* film of rhombohedral KSmS2 (0001) on paraelectric BaAl2O4 (10-10), lattice match 2: ML-r2SCAN+rVV10 with HSE06 band edges (remark: 4f levels left out) valence offset (film less substrate) 2.1 eV
* melt-quenched amorphous SiZnON (34.5 at.% Si, 9.2 at.% Zn, 13 at.% O and 43.4 at.% N): ML-r2SCAN with HSE06's shift (remark: a learned potential made the glass; this method failed a lab check) predicted Tauc gap 4.1 eV